A fitted model's guesses for known or invented materials (not calculations).

| formula | symmetry | system | theory | distance of the deepest charge transition level from the closer band edge [eV] |
|---|---|---|---|---|
| CaSiN2 | P212121, #19 | gold dopant on a silicon site (Au_Si) | ML-r2SCAN, against HSE06's band edges | 1.8 |